Estimated by a model fitted to DFT

| Compound | Symmetry | System | Functional | Result |
|---|---|---|---|---|
| 3C-SiC | - | N interstitial in charge state +3 | ML-predicted r2SCAN | migration barrier 2.4 eV |
| MoS2 | - | interstitial Nb atom in the +1 charge state, bulk 2H | ML-r2SCAN | energy barrier for diffusion (excluding formation) 1.43 eV |
| ZrN | Fm-3m | Br_Zr + V_Zr complex, rock-salt | ML-estimated r2SCAN | migration barrier 3.04 eV |
| rhombohedral LaAlO3 | R-3c, rhombohedral | vanadium interstitial migration, 1+ charge state | ML-predicted r2SCAN | migration barrier 1.63 eV |
| wurtzite AlN | - | Cd_Al + V_Al complex in charge state -4 | ML-r2SCAN | migration barrier 2.4 eV |
| TiO2 | I41/amd | migration of interstitial As, anatase, charge +3 | ML-predicted r2SCAN | migration enthalpy 1.38 eV |
| WSe2 | - | As_i carrying total charge +1, bulk 2H | ML-predicted r2SCAN | kinetic barrier to long-range diffusion 1.02 eV |
| β-Ga2O3 | - | Nb interstitial carrying total charge +5 | ML-HSE06 | migration energy 1.67 eV |